Calculated results with some random noise added

According to approximate HSE06, the 1NN complex of Ti on the Hf sublattice with a single O vacancy in hafnon (HfSiO4) (remark: some electrons of Ti_Hf–v_O(-3) may be the host's own) has a binding energy (positive if they attract) (Ti_Hf(-1) + v_O(-2) → Ti_Hf–v_O(-3)) of -0.12 eV. At the approximate HSE06 level, a nearest-neighbor pair of La at a Hf site and Ga at a Hf site in Hf0.5Zr0.5O2 in hafnia's polar orthorhombic form, with Hf and Zr in alternate (001) planes (remark: the host may rearrange around Ga_Hf–La_Hf(0)) shows a binding energy for all-neutral constituents of 1.29 eV. At the approximate HSE06 level, As at a site normally held by Si in the first coordination shell of the H_i defect in zinc-blende SiGe (space group F-43m) (an ordered alloy) (remark: As_Si–H_i(0) can rearrange into a lower defect; As_Si–H_i can rearrange into a lower defect) shows a binding energy (positive if they attract) (As_Si(+1) + H_i(-1) → As_Si–H_i(0)) of 0.49 eV. According to approximate HSE06, the C_O-C_O pair in monoclinic ZrO2 (space group P21/c) (remark: C_O–C_O(+8) has rearranged away from the named sites; C_O–C_O(+8) may not be converged; the host may rearrange around C_O(+4); a level of C_O–C_O may be missing) has a pair binding energy at total charge +8 of -1.13 eV. According to approximate HSE06, a single Hf atom replacing Y next to one F atom in place of a host O atom in cubic Y2O3 has a binding energy (positive if they attract) (F_O(-1) + Hf_Y(+1) → F_O–Hf_Y(0)) of 0.48 eV. According to approximate HSE06, P on C's site next to Sn on C's site in diamond (remark: P_C–Sn_C(-1) may not be converged) has an association energy for P_C(0) + Sn_C(0) + e⁻ → P_C–Sn_C(-1) of -0.69 eV. At the approximate HSE06 level, C on N's site next to Hf on Si's site in beta-Si3N4 (space group P63/m) shows a charge-conserving binding energy for C_N(-1) + Hf_Si(0) → C_N–Hf_Si(-1) of -0.53 eV. According to approximate HSE06, the H_i-H_i complex in bulk 2H-MoS2 has a binding energy with the Fermi level at the valence band's top of 0.52 eV. According to approximate HSE06, the S_O-Si_Zn complex in wurtzite ZnO has a reaction energy gain for S_O(0) + Si_Zn(+2) → S_O–Si_Zn(+2) of -0.69 eV. At the approximate HSE06 level, interstitial O and the Al-on-Si substitution on neighbouring sites in 4H-SiC (space group P63mc) shows a binding energy for all-neutral constituents of 1.45 eV. At the approximate HSE06 level, substitutional La on the Al sublattice beside F replacing an O atom in α-Al2O3 shows a complex binding energy for total charge +2 of 0.56 eV. According to approximate HSE06, a nearest-neighbor pair of a vacancy on the oxygen site and niobium at a titanium site in rutile TiO2 (remark: sensitive to the host's soft mode) has a binding energy with pair and constituents neutral of -0.17 eV.